Surrogate-model predictions

Calculations on Pm-3m LiTl(100) on Fm-3m RbBr(100) with estimated r2SCAN+rVV10 (remark: this method failed a lab check: work of separation) yield an ideal work of separation of 0.3 J/m^2.

Calculations on TiSi2(111) (Fddd) on a NbIr(101) substrate with estimated r2SCAN+rVV10 yield an ideal work of separation of 3.9 J/m^2.

Calculations on Pm-3m TiRu(111) on F-43m AlSb(111)B with estimated r2SCAN+rVV10 (remark: this method failed a lab check: work of separation) yield an ideal work of separation of 3.8 J/m^2.

Calculations on Rh(100) on a NiSi(011) substrate with estimated r2SCAN+rVV10 yield an ideal work of separation of 4.6 J/m^2.

Calculations on a Sc(0001)/HfO2(110) (polar orthorhombic hafnia type) stack with estimated r2SCAN+rVV10 (remark: this method failed a lab check: a work of adhesion's change between two substrates) yield an ideal work of separation of 2.3 J/m^2.

Calculations on I4/mcm Hf2Si(001) on P4/nmm Ta2Se(001) with estimated r2SCAN+rVV10 yield an ideal work of separation of 2.1 J/m^2.

Calculations on SrSn2As2(0001) on a CuAl2(110) substrate with estimated r2SCAN+rVV10 yield an ideal work of separation of 0.9 J/m^2.

Calculations on LaTe(100) on a SnO2(100) substrate with estimated r2SCAN+rVV10 (remark: this method failed a lab check: work of separation) yield an ideal work of separation of 2.6 J/m^2.

Calculations on I41/amd Sn(100) on I41/a BaAu2O4(110) with estimated r2SCAN+rVV10 (remark: this method failed a lab check: work of separation) yield an ideal work of separation of 2.1 J/m^2.